Estimated by a model fitted to DFT

ML-predicted HSE06 gives the Mg_Zr-Ta_Zr complex in HfZrO4 (Pc) (an ordered alloy) a stabilization energy of the pair in Mg_Zr(+1) + Ta_Zr(+1) → Mg_Zr–Ta_Zr(+2) of 0.13 eV.
ML-predicted HSE06 gives Cd on Ga's site next to Y on Ga's site in wurtzite GaN a binding energy when E_F lies at the valence band's top of 0.05 eV.
ML-estimated HSE06 predicts that H on C's site next to N on C's site in diamond has a binding energy in the neutral charge state of 6.02 eV.
surrogate HSE06 predicts that the Sc_C-V_C pair in 4H-SiC (P63mc) has a binding energy with pair and constituents neutral of 2.79 eV.
ML-HSE06 predicts that one F atom in an interstitial position adjacent to an extra Cu atom between lattice sites in silicon has a neutral complex dissociation energy of 1.43 eV.
ML-HSE06 gives substitutional Al on the Zr sublattice paired with Si replacing a Zr atom in baddeleyite (ZrO2) a pair binding energy (Al_Zr(0) + Si_Zr(0) → Al_Zr–Si_Zr(0)) of 0.79 eV.
ML-estimated HSE06 predicts that a vacancy on the Cu sublattice adjacent to the Br-on-O substitution in Cu2O (Pn-3m) has a E_B (neutral) of 3.1 eV.
ML-predicted HSE06 predicts that a complex of S in place of one O atom and a Mn interstitial in sapphire (Al2O3) has a binding energy (positive if they attract) (S_O(+2) + Mn_i(+3) → S_O–Mn_i(+5)) of -1.23 eV.